Neural-network predictions.

[ML-r2SCAN] silver iridium fluoride AgIrF₇ (Pnma, orthorhombic) (remark: without LO-TO splitting): highest-frequency Γ mode without LO–TO splitting = 685 cm-1
[ML-r²SCAN+rVV10] As₃Ge₂S₁₀Sb (P-1, triclinic): m_e* = 1.1 m_0
[ML-r²SCAN+rVV10] amorphous Hf₀.₃₃La₀.₃₁Al₀.₂₈Zr₀.₀₈O₀.₆₉₈N₀.₆₇₁ (remark: a learned potential made the glass): mass density = 6.7 g cm⁻³
[ML-r2SCAN] Ce-Au-Pb compound CeAuPb (P6₃/mmc, hexagonal): plasma energy ħω_p = 1.6 eV
[ML-r²SCAN with HSE06's shift] amorphous (GeO₂)₀.₆₉₁(ZrO₂)₀.₂₄₅(Bi₂O₃)₀.₀₆₄ (remark: a learned potential made the glass; this method failed a lab check): estimated Tauc-plot optical bandgap = 4.8 eV
[ML-r2SCAN] magnesium silicide Mg₂Si (Fm-3m, cubic), (111) facet: IP = 3.3 eV
[ML-r2SCAN] silver copper iodide AgCuI₂ (I-42d, tetragonal), (102) facet: surface energy = 0.1 J m⁻²
[ML-r2SCAN] Na₂H₂P₂O₆·H₂O (P2₁/c, monoclinic): valence-band hole effective mass = 20 m_0